Crystal & Space group & Functional & Remark & Maximum zone-center phonon frequency (no LO-TO splitting) [1/cm] \\
\hline
CaPdSi3 & I4mm & ML-DFT-r2SCAN & without LO-TO splitting & 373 \\
Li$_{8}$Bi$_{2}$PdO$_{10}$ & C2/m & ML-DFT-r2SCAN & without LO-TO splitting & 640 \\
LaHf(PO$_{4}$)$_{2}$ & C2 & ML-r2SCAN+U & without LO-TO splitting & 1121 \\
Na2SrTa2O7 & I4/mmm & ML-DFT-r2SCAN & without LO-TO splitting & 827 \\
AlTiNbO$_{6}$ & I4 & ML-r2SCAN+rVV10 & without LO-TO splitting & 885 \\
Ta3NbFe8S9O3 & P21/m & ML-r2SCAN+rVV10 & without LO-TO splitting & 623 \\
YNb$_{8}$Se$_{18}$I$_{8}$Br$_{3}$ & P6$_{2}$22 & ML-r2SCAN+rVV10 & without LO-TO splitting & 329 \\
Cu$_{4}$LiTe$_{4}$ & P$\bar{4}$3m & ML-DFT-r2SCAN & without LO-TO splitting & 270 \\
CaCoO$_{3}$ & P$\bar{1}$ & ML-r2SCAN+U & without LO-TO splitting & 697 \\
FO$_{2}$ & C2/m & ML-r2SCAN+rVV10 & without LO-TO splitting & 1546 \\
Fe$_{6}$Si$_{8}$TeWO$_{30}$ & P$\bar{1}$ & ML-DFT-r2SCAN & without LO-TO splitting & 1137 \\
Ba4Ti10Mn3CrO24 & R3c & ML-r2SCAN+U & without LO-TO splitting & 748 \\